Estimated by a model fitted to DFT

Compound	Symmetry	Case	Functional	Remark	Result
low quartz (SiO2)	-	complex of Ca on the Si site and a N atom occupying an O site	ML-HSE06	shallow levels aren't counted	energy of the -2/-3 transition above the valence band top 5.73 eV
ZnTe	F-43m	nearest-neighbour configuration of interstitial Cl and one S atom in place of a host Te atom	ML-HSE06	shallow levels aren't counted	thermodynamic +1/-1 level above the valence band 0.59 eV
germanium	-	Zn on Ge's site next to interstitial O	surrogate HSE06	shallow levels aren't counted	energy of the 0/-1 transition above the valence band top 0.08 eV
cubic BN	-	Hf on B's site next to Mo on B's site	ML-estimated HSE06	shallow levels aren't counted	energy of the +4/+3 transition above the valence band top 0.35 eV
wurtzite GaN	-	Mn_Ga-N_Ga complex	ML-HSE06	shallow levels aren't counted	thermodynamic -1/-2 level above the valence band 3.03 eV
fluorite CaF2	-	As at a Ca site next to a W_Ca substitution	estimated HSE06	shallow levels aren't counted	+3/+1 ionization level above the VBM 4.66 eV
Hf0.5Zr0.5O2 in hafnia's polar orthorhombic form, with Hf and Zr in alternate (001) planes	-	one Ta atom in place of a host Hf atom in the first coordination shell of a single Be atom replacing Hf	ML-HSE06	shallow levels aren't counted	transition level above valence band (-1/-2) 5.05 eV
4H-SiC	-	single F atom replacing C with one Al atom in place of a host C atom as its nearest neighbour	ML-estimated HSE06	shallow levels aren't counted	+1/0 level, VBM-referenced 1.46 eV
wurtzite AlN	P63mc	nearest-neighbour configuration of interstitial N and one Na atom in place of a host Al atom	estimated HSE06	shallow levels aren't counted	transition level above valence band (+3/+2) 0.03 eV
monoclinic ZrO2	P21/c	Fe at an interstitial site directly beside a single O interstitial	ML-HSE06	shallow levels aren't counted	transition level for +1/0 relative to the VBM 2.16 eV
β-Si3N4	-	Lu_Si substitutional defect and Zn substituting for Si side by side	ML-predicted HSE06	shallow levels aren't counted	ε(+1/0) referenced to the valence band edge 0.25 eV
β-Ga2O3	-	nearest-neighbour configuration of an interstitial Li atom and a single Ga interstitial	ML-HSE06	shallow levels aren't counted	E(+4/+2) − E_VBM 3.21 eV
wurtzite ZnO	P63mc	nearest-neighbor pair of carbon substituting for zinc and a B_Zn substitution	surrogate HSE06	shallow levels aren't counted	E(+3/+1) − E_VBM 1.84 eV
zinc-blende AlAs	F-43m	Si_As substitutional defect and an interstitial Mn atom side by side	ML-estimated HSE06	shallow levels aren't counted	+1/0 thermodynamic level (from VBM) 0.93 eV
bulk 2H-MoS2	-	nearest-neighbor pair of a Cl_i interstitial and substitutional La on the Mo sublattice	estimated HSE06	shallow levels aren't counted	transition level for +1/0 relative to the VBM 0.03 eV
InGaZnO4	P2/m	Sn at a site normally held by Ga as a nearest neighbour of B at a site normally held by In, an ordered alloy	estimated HSE06	shallow levels aren't counted	location of ε(+2/+1) above the valence band edge 0.02 eV
anatase TiO2	-	single Zr atom replacing Ti immediately neighbouring N at an interstitial site	ML-predicted HSE06	shallow levels aren't counted	location of ε(+2/+1) above the valence band edge 2.18 eV
2H-WSe2	-	first-neighbour pair formed by the La-on-W substitution and an extra Ni atom between lattice sites	surrogate HSE06	shallow levels aren't counted	(-1/-2) level measured from the valence band maximum 1.29 eV
zinc-blende SiGe	F-43m	Ga on Ge's site next to Na on Ge's site, an ordered alloy	ML-HSE06	shallow levels aren't counted	0/-1 charge-state transition energy above the VBM 0.32 eV
zinc-blende GaAs	-	complex of Br on the As site and Mg substituting for Ga	ML-predicted HSE06	shallow levels aren't counted	+1/-1 charge-state transition energy above the VBM 1.28 eV
c-In2O3	-	nearest-neighbor pair of germanium substituting for indium and calcium replacing an indium atom	ML-predicted HSE06	shallow levels aren't counted	thermodynamic charge transition level (+1/0) from the valence band 0.47 eV
zircon-type ZrSiO4	-	nearest-neighbour pair of Ag substituting for Si and a single Ba atom replacing Zr	ML-HSE06	shallow levels aren't counted	0/-1 ionization level above the VBM 1.29 eV
zinc-blende InP	F-43m	complex of C substituting for P and Li occupying one In site at nearest-neighbour separation	ML-predicted HSE06	shallow levels aren't counted	0/-1 ionization level above the VBM 0.39 eV
HfO2	Pca21	indium in place of one hafnium atom paired with an extra, interstitial hydrogen atom	estimated HSE06	shallow levels aren't counted	thermodynamic 0/-2 level above the valence band 4.23 eV